Surrogate-model predictions

Q: What does surrogate r²SCAN+rVV10 give for I4/mmm TaNi2(112) on C2/m TaTe2(20-1)?
A: The work of separation per unit area is 1.7 J/m².

Q: What does surrogate r²SCAN+rVV10 give for R32 Ni3Se2(10-11) on P4/mcc TaTe4(100)?
A: The work of separation per unit area is 0.5 J/m².

Task: estimate the surrogate r²SCAN+rVV10 result for the D019 Ti3Al(10-10)/orthorhombic SiSe2(110) interface (remark: this method failed a lab check: work of separation).
Answer: work of separation per unit area 1.9 J/m²

Task: estimate the surrogate r²SCAN+rVV10 result for the cubic YSe(100)/cubic NiMnSb(110) interface.
Answer: work of separation per unit area 1.5 J/m²

Task: estimate the surrogate r²SCAN+rVV10 result for Cu3Au(111) on top of NbN(001) (remark: this method has passed no lab check, and failed one on pairs that react).
Answer: interface separation energy 1.9 J/m²

Task: estimate the surrogate r²SCAN+rVV10 result for the tetragonal Ni2B(101)/trigonal HfTe2(0001) interface.
Answer: work of separation per unit area 1.1 J/m²

Task: estimate the surrogate r²SCAN+rVV10 result for the tetragonal CrO2(110)/cubic CaO(100) interface (remark: this method failed a lab check: work of separation).
Answer: work of separation per unit area 1.2 J/m²

Task: estimate the surrogate r²SCAN+rVV10 result for the orthorhombic Nb2C(201)/hexagonal MgB2(10-11) interface.
Answer: work of separation per unit area 3.4 J/m²

Q: What does surrogate r²SCAN+rVV10 give for NiAl(110) on Al2O3(100) (β-gallia structure) (remark: this method failed a lab check: a work of adhesion's change between two substrates)?
A: The interface separation energy is 0.5 J/m².

Q: What does surrogate r²SCAN+rVV10 give for the orthorhombic Ca3SiO(100)/cubic ZnSe(110) interface?
A: The work of separation per unit area is 1.3 J/m².

Task: estimate the surrogate r²SCAN+rVV10 result for the CrB-type NiB(010)/hexagonal Pr(0001) interface.
Answer: work of separation per unit area 2.8 J/m²

Q: What does surrogate r²SCAN+rVV10 give for Ta(110) on top of OsO2(110) (remark: this method has passed no lab check, and failed one on pairs that react)?
A: The interface separation energy is 4.6 J/m².

Task: estimate the surrogate r²SCAN+rVV10 result for the cubic Cs2TeCl6(100)/monoclinic AlNbO4(20-1) interface.
Answer: work of separation per unit area 0.2 J/m²

Q: What does surrogate r²SCAN+rVV10 give for the hexagonal Nd(0001)/hexagonal BaAg5(11-21) interface?
A: The work of separation per unit area is 1.8 J/m².

Q: What does surrogate r²SCAN+rVV10 give for the tetragonal TeO2(110)/trigonal Mg3Sb2(0001) interface?
A: The work of separation per unit area is 1 J/m².

Task: estimate the surrogate r²SCAN+rVV10 result for P4/mmm CoPt(001) on Pnma GeSe(100) (remark: this method failed a lab check: work of separation).
Answer: work of separation per unit area 2.5 J/m²

Q: What does surrogate r²SCAN+rVV10 give for Ca(111) on top of KBr(110) (remark: this method failed a lab check: a work of adhesion's change between two substrates)?
A: The interface separation energy is 0.4 J/m².

Task: estimate the surrogate r²SCAN+rVV10 result for the face-centered cubic Au(100)/cubic Li2S(111) interface (remark: this method failed a lab check: work of separation).
Answer: work of separation per unit area 0.7 J/m²

Task: estimate the surrogate r²SCAN+rVV10 result for the rhombohedral RbLaSe2(10-14)/B3 AlSb(110) interface.
Answer: work of separation per unit area 0.5 J/m²

Q: What does surrogate r²SCAN+rVV10 give for the cubic TiN(100)/pyrite-type PdAs2(100) interface?
A: The work of separation per unit area is 1.6 J/m².

Task: estimate the surrogate r²SCAN+rVV10 result for the face-centered cubic Al(111)/monoclinic Ta2Se3(10-1) interface.
Answer: work of separation per unit area 0.6 J/m²

Task: estimate the surrogate r²SCAN+rVV10 result for the tetragonal SrWO4(112)/orthorhombic MoO3(100) interface.
Answer: work of separation per unit area 0.4 J/m²

Task: estimate the surrogate r²SCAN+rVV10 result for the full-Heusler Co2MnAl(100)/orthorhombic Cr3C2(001) interface.
Answer: work of separation per unit area 5.3 J/m²

Task: estimate the surrogate r²SCAN+rVV10 result for the tetragonal NbPd3(112)/rhombohedral NaScO2(10-14) interface (remark: this method failed a lab check: work of separation).
Answer: work of separation per unit area 1.1 J/m²